Output of a DFT surrogate:

ML-r2SCAN gives amorphous Ge10Te68S22 (remark: a learned potential made the glass) a static dielectric constant of 26.4.
ML-r2SCAN with HSE06 band edges predicts that Ta2B on GaP(001) (remark: this method failed a lab check) has an n-type Schottky barrier height of 1.05 eV.
ML-r2SCAN+rVV10 with HSE06 band edges gives tetragonal KN3(100) contacted by face-centered cubic Au(111) (remark: this method failed a lab check) an n-type Schottky barrier height of 3.48 eV.
ML-r2SCAN+U gives CsCoFeF6 [Imma] a valence-band hole effective mass of 7.9 m₀.
ML-r2SCAN+rVV10 gives the cubic AlAs(100)/half-Heusler YNiSb(110) interface (remark: this method failed a lab check) an interfacial work of separation of 1.69 J m-2.
ML-HSE06 gives Pr4O7 [P-1] (remark: without LO-TO splitting) a highest phonon wavenumber at q = 0 (without LO–TO splitting) of 779 cm-1.
ML-HSE06+SOC predicts that the CdS/InAlAs (In content 25%) interface on GaAs(001) (remark: this method failed a lab check) has a valence-band edge of CdS above that of In0.25Al0.75As of -1.15 eV.
ML-r2SCAN predicts that Ba2Al2TiO7 [P21] (remark: without LO-TO splitting) has a highest phonon wavenumber at q = 0 (without LO–TO splitting) of 887 cm-1.
ML-r2SCAN predicts that ZnPt3 [P21/m] has a plasma frequency ωp of 4.65 eV.
ML-r2SCAN predicts that a (010)-oriented Ni15AgPt2Rh18 surface [Cmmm] has a surface energy σ of 1.95 J m-2.
ML-r2SCAN+rVV10 with HSE06 band edges gives a missing antimony atom in ordered In0.75Ga0.25Sb [I-42m] (in the growth that favours it most) (remark: further charges may be stable) a ΔHf (EF = E_VBM + Eg/2) of 2.15 eV.
ML-r2SCAN predicts that ZrTiGeO6 [P321] has a G of 96 GPa.
ML-r2SCAN with HSE06's shift predicts that amorphous Ge0.04Si0.41Te0.52S0.03 (remark: a learned potential made the glass; this method failed a lab check) has an estimated Tauc gap of 1.18 eV.
ML-HSE06 predicts that K2CaCl4 [P63mc] has an estimated electronic band gap of 6.60 eV.
ML-HSE06 predicts that Li3SF [Pm-3m] has a high-frequency dielectric constant of 3.42.
ML-HSE06 gives K2Hf2S5 [C2/m] an estimated electronic band gap of 2.62 eV.